{"compound": "C14H15FN2O2S(12-1)", "space_group": "P-1", "method": "ML-r2SCAN+rVV10", "surface energy σ [J m-2]": 0.1}
{"compound": "antifluorite-type Na2O (111) with a Bi (0001) overlayer", "method": "ML-r2SCAN+rVV10 with HSE06 band edges", "Φ_Bn [eV]": 2.5}
{"compound": "Tb6In2Cu4SnRh", "space_group": "C222", "method": "ML-r²SCAN", "remark": "4f levels left out", "estimated band-gap energy [eV]": 0.0}
{"compound": "a-Y23.5Nb6.5Si6.1O63.8", "method": "ML-r2SCAN+rVV10", "remark": "a learned potential made the glass", "tensile modulus [GPa]": 104}
{"compound": "amorphous Nb0.5Y0.5O1.71N0.19 on GaN", "method": "ML-r2SCAN with hybrid band edges", "remark": "a learned potential made the glass; this method failed a lab check", "barrier height for electrons going from the semiconductor to the insulator [eV]": 0.9}
{"compound": "Ba2BrN3", "space_group": "P-1", "method": "ML-r²SCAN", "static ε_r": 13}
{"compound": "OCl3 (2L)", "method": "ML-r2SCAN+rVV10", "remark": "this method failed a lab check", "ideal work of separation [J m-2]": 0.20}
{"compound": "amorphous Si95Zr5 oxynitride with 91% N", "method": "ML-r2SCAN+rVV10", "remark": "a learned potential made the glass", "energy of formation ΔE_f [eV/atom]": -1.3}
{"compound": "junction between GaAsP (P content 87.5%) and InAlAs (In content 6.25%), coherently strained to (001)-oriented GaP0.625Sb0.375", "method": "ML-HSE06 with spin–orbit coupling", "remark": "this method failed a lab check", "barrier height for holes going from the first layer to the second layer [eV]": 0.3}
{"compound": "HoZn3P3", "space_group": "P6_3/mmc", "method": "ML-r²SCAN", "formation enthalpy [eV/atom]": -0.7}
{"compound": "Mo-terminated tungsten carbide-type MoC (0001) with a TiAl (101) overlayer", "method": "ML-r2SCAN+rVV10", "remark": "this method failed a lab check", "work of separation W_sep [J m-2]": 4.4}
{"compound": "Mg7W4O19", "space_group": "C2/m", "method": "ML-r²SCAN", "compression modulus [GPa]": 123}
{"compound": "V3W2Mo3(110)", "space_group": "Immm", "method": "ML-r²SCAN", "surface energy σ [J m-2]": 3.4}
{"compound": "BaSrNbInO6", "space_group": "P2_1/c", "method": "ML-HSE06", "ion-clamped dielectric constant": 4.2}
{"compound": "LaYEr2S6", "space_group": "Pnma", "system": "(112) surface", "method": "ML-r²SCAN", "remark": "4f levels left out", "ionisation energy [eV]": 5.9}
{"compound": "a-P14.1Nb6.6Zr5.4Ti3.9O70.1", "method": "ML-r2SCAN with HSE06's shift", "remark": "a learned potential made the glass; this method failed a lab check", "estimated optical band gap E_g from the Tauc plot [eV]": 4.3}